| formula | space group | functional | remark | result |
|---|---|---|---|---|
| HMgO4V | Cmcm | ML-r²SCAN | - | estimated Eg 3.57 eV |
| CdxMg1−xS (x = 0.6875)–In0.0625Ga0.9375As0.875P0.125 heterointerface grown on GaAs(001) | - | ML-HSE06 with spin–orbit coupling | this method failed a lab check | CBO (In0.0625Ga0.9375As0.875P0.125 − Cd0.6875Mg0.3125S) 0.26 eV |
| glassy Ti0.47Zr0.32Mg0.11Hf0.1O1.89 | - | ML-r2SCAN with HSE06's shift | a learned potential made the glass; this method failed a lab check | estimated Tauc gap 4.26 eV |
| Ga2NiO6Ti | R3 | ML-r2SCAN+U | - | conduction-band effective mass 6.1 m_e |